formula	method	remark	result
junction between Sr0.5Pb0.5SnO3 and CaSnO3, coherently strained to (001)-oriented SrTiO3	an ML model of a dielectric-dependent hybrid + SOC	this method failed a lab check	valence-band edge of Sr0.5Pb0.5SnO3 above that of CaSnO3 1.43 eV
junction between Ca0.5Pb0.5Zr0.75Ti0.25O3 and KTaO3, coherently strained to (001)-oriented SrTiO3	an ML model of a dielectric-dependent hybrid + SOC	this method failed a lab check	valence-band edge of Ca0.5Pb0.5Zr0.75Ti0.25O3 above that of KTaO3 1.43 eV
junction between β-AlGaO3 and β-Ga2O3, coherently strained to (010)-oriented β-Al1.25In0.25Ga0.5O3	an ML model of a dielectric-dependent hybrid + SOC	this method failed a lab check	valence-band edge of β-AlGaO3 above that of β-Ga2O3 -0.01 eV
junction between La0.5Y0.5Al0.75Sc0.25O3 and Ba0.5Ca0.5HfO3, coherently strained to (001)-oriented KTaO3	an ML model of a dielectric-dependent hybrid + SOC	this method failed a lab check	valence-band edge of La0.5Y0.5Al0.75Sc0.25O3 above that of Ba0.5Ca0.5HfO3 0.40 eV
junction between BiGaO3 and LaAl0.5Y0.5O3, coherently strained to (001)-oriented NdScO3	an ML model of a dielectric-dependent hybrid + SOC	this method failed a lab check	valence-band edge of BiGaO3 above that of LaAl0.5Y0.5O3 0.97 eV
BaHf0.5Ti0.5O3/SrSnO3 on SrZrO3(001)	an ML model of a dielectric-dependent hybrid + SOC	this method failed a lab check	valence-band edge of BaHf0.5Ti0.5O3 above that of SrSnO3 0.56 eV
β-Al0.75In0.5Ga0.75O3/β-In0.25Ga1.75O3 on β-Al1.25In0.25Ga0.5O3(010)	an ML model of a dielectric-dependent hybrid + SOC	this method failed a lab check	valence-band edge of β-Al0.75In0.5Ga0.75O3 above that of β-In0.25Ga1.75O3 0.09 eV
junction between CaZr0.75Hf0.25O3 and KNbO3, coherently strained to (001)-oriented KNbO3	an ML model of a dielectric-dependent hybrid + SOC	this method failed a lab check	valence-band edge of CaZr0.75Hf0.25O3 above that of KNbO3 -0.44 eV
junction between PbZr0.25Ti0.75O3 and SrHf0.75Ti0.25O3, coherently strained to (001)-oriented PbSnO3	an ML model of a dielectric-dependent hybrid + SOC	this method failed a lab check	valence-band edge of PbZr0.25Ti0.75O3 above that of SrHf0.75Ti0.25O3 1.23 eV
PbSnO3/KTaO3 on Sr0.5Ca0.5HfO3(001)	an ML model of a dielectric-dependent hybrid + SOC	this method failed a lab check	valence-band edge of PbSnO3 above that of KTaO3 0.49 eV
junction between β-(In0.125Ga0.875)2O3 and β-Al0.75In0.5Ga0.75O3, coherently strained to (010)-oriented β-Al0.25Ga1.75O3	an ML model of a dielectric-dependent hybrid + SOC	this method failed a lab check	valence-band edge of β-In0.25Ga1.75O3 above that of β-Al0.75In0.5Ga0.75O3 -0.09 eV
Sr0.5Pb0.5Zr0.25Ge0.75O3/PbTiO3 on SrTiO3(001)	an ML model of a dielectric-dependent hybrid + SOC	this method failed a lab check	valence-band edge of Sr0.5Pb0.5Zr0.25Ge0.75O3 above that of PbTiO3 -0.39 eV